# Estimates from a network trained on simulations for materials that may not exist (not calculations)

formula & space group & method & ħω_p (max) [eV] \\
\hline
rhombohedral MgSi₃ & R3̄m & ML-r2SCAN+rVV10 & 5.36 \\
monoclinic WRh₂Pt₂Ru₂Ta & P2/m & ML-r2SCAN & 4.98 \\
trigonal Hg₂Ni₅FeHfY₃ & P3m1 & ML-r2SCAN & 2.86 \\
orthorhombic AuMg₄Sr & Pmma & ML-r2SCAN & 5.14 \\